{"formula": "MgMo3Te4 (magnesium molybdenum telluride)", "sg": "No. 2", "xc": "ML-r²SCAN", "hole eff. mass [m₀]": 1.11}
{"formula": "Sc6PdI6Cl7", "sg": "No. 12", "xc": "ML-r2SCAN+rVV10", "hole eff. mass [m₀]": 4.1}
{"formula": "TaHP2O7", "sg": "No. 4", "xc": "ML-r2SCAN+U", "hole eff. mass [m₀]": 5.2}
{"formula": "C3H12AlN", "sg": "No. 14", "xc": "ML-r2SCAN+rVV10", "hole eff. mass [m₀]": 6.8}